Estimated by a model fitted to DFT

{"compound": "monoclinic ZrO2", "system": "first-neighbour pair formed by one Sr atom in place of a host Zr atom and interstitial C", "method": "ML-estimated HSE06", "remark": "shallow levels aren't counted", "transition level above valence band (+2/-1) [eV]": 3.21}
{"compound": "monoclinic HfO2", "system": "Ba in place of one Hf atom paired with La on the Hf site", "method": "ML-predicted HSE06", "Fermi-level-dependent binding energy at mid-gap [eV]": -0.08}
{"compound": "4H-SiC", "system": "Ge at a site normally held by C with Mg at a site normally held by Si as its nearest neighbour", "method": "ML-predicted HSE06", "binding energy in the neutral charge state [eV]": 1.12}
{"compound": "Ga2O3", "space_group": "C2/m", "system": "Ta atom at an interstitial site, q = +1, β-phase", "method": "ML-estimated r2SCAN", "kinetic barrier to long-range diffusion [eV]": 1.29}
{"compound": "α-quartz SiO2", "system": "interstitial Cu next to interstitial Li", "method": "estimated HSE06", "binding energy, neutral complex from neutral partners [eV]": 4.14}
{"compound": "hexagonal GaN", "system": "Be_Ga-Se_N complex", "method": "surrogate HSE06", "neutral binding energy [eV]": 4.03}